Surrogate-model predictions

I4/mcm Nb5Si3(110) on C2/m HgCdO2(11-1)
functional: estimated r2SCAN+rVV10
remark: this method failed a lab check: work of separation
separation work: 4 J m⁻²

hexagonal WN (0001)/hexagonal MoN (11-20) junction
functional: estimated r2SCAN+rVV10
separation work: 5.05 J m⁻²

cubic SrMg (110)/hexagonal MoSe2 (0001) junction
functional: estimated r2SCAN+rVV10
remark: this method failed a lab check: work of separation
separation work: 0.88 J m⁻²

perovskite PrScO3 (101)/tetragonal Ca2ZnN2 (001) junction
functional: estimated r2SCAN+rVV10
separation work: 1.32 J m⁻²

Cmcm ScGe2(021) on Pm-3m ErMg(100)
functional: estimated r2SCAN+rVV10
separation work: 2.81 J m⁻²

tetragonal Zr5Te4 (100)/hexagonal VB2 (10-11) junction
functional: estimated r2SCAN+rVV10
separation work: 1.38 J m⁻²

P4/mbm Hf3Ge2(110) on P-6m2 WC(10-11)
functional: estimated r2SCAN+rVV10
separation work: 4.27 J m⁻²

Sr(001) on MgTiO3(0001) (ilmenite structure)
functional: estimated r2SCAN+rVV10
remark: this method failed a lab check: a work of adhesion's change between two substrates
ideal work of separation (W_sep): 1.41 J m⁻²